ML-r2SCAN predicts that the Yb/4H-SiC(0001) contact has an interfacial energy σ of 1.1 J/m2. ML-r2SCAN gives the Er5Si3/Si(111) contact, with segregated Ir an interfacial energy σ of -0.1 J/m2. ML-r2SCAN gives the TiN/GaN(0001) contact an interfacial energy σ of 1.1 J/m2. ML-r2SCAN predicts that the LaSi/AlN(0001) contact has an interfacial energy σ of 1.7 J/m2. ML-r2SCAN gives the TiS/F-terminated diamond(111) contact an interfacial energy σ of -4.8 J/m2. ML-r2SCAN gives the LuB2/GaN(0001) contact an interfacial energy σ of -0.2 J/m2. ML-r2SCAN predicts that the TaNi2/ZnO(10-10) contact has an interfacial energy σ of 0.8 J/m2. ML-r2SCAN predicts that the ScPt3/diamond(110) contact has an interfacial energy σ of 4.4 J/m2. ML-r2SCAN gives the ScGe/Si(111) contact an interfacial energy σ of 0.5 J/m2. ML-r2SCAN predicts that the V3Ge/β-Ga2O3(100) contact has an interfacial energy σ of 0.3 J/m2. ML-r2SCAN predicts that the TaSi2/diamond(110) contact has an interfacial energy σ of 4.2 J/m2. ML-r2SCAN gives the PtGe2/O-terminated diamond(110) contact an interfacial energy σ of 0.9 J/m2. ML-r2SCAN predicts that the AuAl2/ZnO(0001) contact has an interfacial energy σ of -2.4 J/m2. ML-r2SCAN predicts that the TiPt8/4H-SiC(0001) contact has an interfacial energy σ of 0.1 J/m2. ML-r2SCAN predicts that the LaIr5/BAs(001) contact has an interfacial energy σ of -0.2 J/m2. ML-r2SCAN predicts that the TaAl3/4H-SiC(000-1) contact has an interfacial energy σ of 1.7 J/m2. ML-r2SCAN predicts that the NiAs2/InGaAs2(110) contact has an interfacial energy σ of 0.9 J/m2. ML-r2SCAN predicts that the LaSe/GaN(000-1) contact has an interfacial energy σ of 1.3 J/m2. ML-r2SCAN predicts that YNi3 on Si(110) has an interfacial energy σ of -0.5 J/m2. ML-r2SCAN predicts that the Nb3Au/ZnO(0001) contact has an interfacial energy σ of -1.2 J/m2. ML-r2SCAN gives WP2 on H-terminated diamond(001) an interfacial energy σ of 1.9 J/m2. ML-r2SCAN gives Sc5Sn3 on CdS(10-10) an interfacial energy σ of -1.6 J/m2. ML-r2SCAN gives the PdCu/ZnTe(001) contact an interfacial energy σ of 0.5 J/m2. ML-r2SCAN gives the NiAs/ZnTe(110) contact an interfacial energy σ of 1.0 J/m2. ML-r2SCAN predicts that the CaSi/InGaP2(001) contact has an interfacial energy σ of -0.6 J/m2. ML-r2SCAN gives the AuAl2/c-BN(110) contact an interfacial energy σ of 3.3 J/m2. ML-r2SCAN gives the TaPt3/AlAs(110) contact an interfacial energy σ of 0.8 J/m2. ML-r2SCAN predicts that the RhSn/Si(100) contact, with segregated B has an interfacial energy σ of 0.6 J/m2. ML-r2SCAN predicts that Hf2Au on ZnSe(001) has an interfacial energy σ of 0.2 J/m2. ML-r2SCAN gives the HfGe2/BP(110) contact an interfacial energy σ of 1.2 J/m2. ML-r2SCAN gives the MoSi2/AlGaN2(000-1) contact an interfacial energy σ of 1.9 J/m2. ML-r2SCAN predicts that the Hf5Si3/F-terminated diamond(111) contact has an interfacial energy σ of -3.8 J/m2.